ML-r²SCAN gives a Hf3Sn/a-Al2O3 gate stack (remark: a learned potential made the glass) an unrelaxed work of adhesion of 1.9 J/m^2.

ML-HSE gives amorphous Si46Al44Ti10 oxide (remark: a learned potential made the glass) an estimated Eg including tail states of 4.5 eV.

ML-r2SCAN+rVV10 predicts that InGeAsO6 in P321 (remark: without LO-TO splitting) has a highest optical phonon frequency at Γ of 800 1/cm.

ML-r²SCAN predicts that La dissolved in Ni at 600 K has a free energy change per solute atom on segregation from the bulk to grain boundaries of -2.2 eV.

ML-r²SCAN gives the (31-3) surface of Sc3Cu3B2P4 in C2/m a surface energy of 1.0 J/m^2.

ML-r²SCAN gives the (112) Sc5Fe2Au surface in I4/mcm a surface energy of 1.3 J/m^2.

ML-r2SCAN+rVV10 gives a-B17.3Si13.9Hf6.4O54.3N8.1 (remark: a learned potential made the glass) a Young's modulus of elasticity of 66 GPa.

ML-r²SCAN gives a neutral S-site vacancy in BiCuHfS4 in P4_122 (under sulfur-rich conditions) a ΔEf of 2.3 eV.

ML-r2SCAN+rVV10 gives NaCl-type thorium monoselenide (100) deposited on rhombohedral NaInSe2(11-20) (remark: this method failed a lab check) a separation work of 1.2 J/m^2.

an ML model of a dielectric-dependent hybrid + spin-orbit coupling predicts that La0.5Bi0.5Ga0.25Sc0.75O3/Sr0.5Pb0.5SnO3 on LaInO3(001) (remark: this method failed a lab check) has a valence band step from Sr0.5Pb0.5SnO3 to La0.5Bi0.5Ga0.25Sc0.75O3 of 0.2 eV.

ML-r2SCAN+rVV10 gives the (101) Sc3RuC5 surface in I4/mcm a surface energy of 1.9 J/m^2.

ML-r2SCAN+rVV10 gives a-Si33Ca6.1Al1.6O29.1N30.3 (remark: a learned potential made the glass) a mass density (ρ) of 2.8 g/cm^3.

ML-r²SCAN gives the (01-1) surface of Y5Au4In in P-1 a workfunction of 3.4 eV.

ML-r2SCAN+rVV10 predicts that C2/m Ni3Sn4(100) on I-4 InPS4(100) (remark: this method failed a lab check) has a separation work of 1.4 J/m^2.

ML-r2SCAN, with HSE06's ε∞ predicts that Cd3BRhO6 in Pnma has an εs of 12.

ML-HSE06 + spin-orbit coupling predicts that an In0.8125Ga0.1875As0.875Sb0.125/Al0.5Ga0.5As0.125Sb0.875 heterostructure, pseudomorphic on GaSb(001) (remark: this method failed a lab check) has a valence band step from Al0.5Ga0.5As0.125Sb0.875 to In0.8125Ga0.1875As0.875Sb0.125 of -0.2 eV.

ML-r²SCAN gives the (021) surface of Hg3MgO4 in Cmmm an ionisation energy of 5.6 eV.

ML-r²SCAN gives the (131) surface of Rh2HfGe in Cmcm a workfunction of 4.4 eV.

ML-r2SCAN+rVV10 gives Fr2PdS2 in Immm a hole eff. mass of 1.2 m0.

ML-HSE predicts that C3H6ClNO in P2_1/c has an estimated energy gap of 6.0 eV.

ML-r²SCAN gives the (11-23) Mg9Sc3Ta7O25 surface in R3m a surface energy of 1.5 J/m^2.

ML-r2SCAN+U predicts that Ag3RuO4 in P4_122 has a shear modulus G of 21 GPa.

ML-r²SCAN gives a neutral O vacancy in Ba13Pd4Ru2O7 in C2/c (O-rich) a ΔEf of 5.6 eV.

ML-r2SCAN+rVV10 predicts that amorphous Ti63Ba37 oxide (remark: a learned potential made the glass) has a Young's modulus of elasticity of 70 GPa.

ML-r²SCAN gives Ta3Lu on amorphous SiO2 (remark: a learned potential made the glass; this method failed a lab check) an effective gate work function φm,eff of 3.5 eV.

an ML model of the study of adsorption in HSE06 (starting from r2SCAN's structures) gives the (013) Ca2PtSi2 surface in Immm a HSE06 ΔE_ads(H) of -0.6 eV.

ML-r2SCAN+U gives Tc2Ge14Mo9O55 in I4_1md an E_form of -1.9 eV per atom.

ML-r²SCAN predicts that titanium aluminum carbide 312 deposited on silicon(110), with Se segregation has an interface energy per unit area of -1.0 J/m^2.

ML-r²SCAN gives LaRhCuAl5 in Imm2 a shear modulus G of 60 GPa.

ML-HSE predicts that Li3GaB4O9 in P21/m has an ε_inf of 2.7.

ML-r2SCAN with HSE06 band edges gives Mg on Ga's site in ZnGa3ON3 in P1 (remark: further charges may be stable) a (0/−1) thermodynamic transition level above the valence band edge of 0.5 eV.

ML-r²SCAN predicts that MnAuAl in P4/nmm has an estimated energy gap of 0.0 eV.